ML estimates for real and hypothetical materials (not simulated directly)

formula	functional	remark	electron barrier from the first layer into the second [eV]
Si0.96875Ge0.03125/Si heterostructure grown on GaAs(110)	ML-HSE06 + spin-orbit coupling	this method failed a lab check	0.00
GaAs0.125P0.875/In0.125Ga0.875P heterostructure grown on AlP(001)	ML-HSE06 + spin-orbit coupling	this method failed a lab check	-0.01